Rough figures, taken from calculations and perturbed at random

| Crystal | Space group | Case | Theory | Result |
|---|---|---|---|---|
| o-hafnium oxide | Pca2₁, no. 29 | C substitutional on O neighboring a Zr substitutional on Hf | approximate HSE06 | E_c − ε(2-/1+) 3.15 eV |
| gallium arsenide | - | Be substitutional on Ga neighboring a S substitutional on As | approximate HSE06 | complex binding energy (positive = bound) for (Be_Ga-S_As)⁰ formed from Be_Ga¹⁻ + S_As¹⁺ 0.56 eV |